Surrogate-model predictions for possibly hypothetical materials (not calculations).

Ga2SiS (I-42d); ML-r²SCAN, without spin-orbit coupling, over all directions; mean electron effective mass: 0.4 electron masses
amorphous In54Al30Hf16 oxide; ML-r²SCAN+rVV10 (remark: a learned potential made the glass); formation energy: -2.5 eV/atom
amorphous Si39Sr32Sc22Ti7 oxynitride with 14% N; ML-r2SCAN (remark: a learned potential made the glass); formation energy: -3.0 eV/atom
orthorhombic Nd2Zn2Ga3 (Cmcm, no. 63); ML-r2SCAN; formation energy: -0.6 eV per atom
melt-quenched amorphous Hf0.52Zr0.28La0.12Sc0.08O1.9; ML-r²SCAN+rVV10 (remark: a learned potential made the glass); formation energy: -3.7 eV/atom
Zr2CrGe2 (P4/mbm); ML-r2SCAN; plasma frequency: 2.3 eV
monoclinic InGa2As3 (Cc, no. 9), Mg-for-In substitution; an ML model of the study of a defect (r²SCAN+rVV10, against HSE06's band edges) (remark: further charges may be stable); defect's formation energy in mid-gap, under the growth that favours it: 0.4 eV
triclinic AgZnAlO3 (P1, no. 1); ML-r2SCAN; formation energy: -1.9 eV per atom
rhombohedral Na3Tl(NO3)4 (R32, no. 155); ML-r2SCAN; predicted band gap: 3.5 eV
monoclinic Ge3H7N4Cl (C2/c, no. 15); ML-r²SCAN+rVV10; mean electron effective mass: 0.8 electron masses
melt-quenched amorphous Si0.13As0.62Sb0.15Te0.1; an ML model of a learned potential; density: 4.8 g/cm³
orthorhombic NiP6As2H4Br2 (Pmc21, no. 26); ML-r²SCAN+rVV10; mean electron effective mass: 1.3 electron masses